Surrogate-model predictions

monoclinic HfO2 (P21/c), Si on Hf's site next to Si on O's site
functional: surrogate HSE
remark: shallow levels aren't counted
charge-state transition level (2+/0) referenced to the VBM: 3.26 eV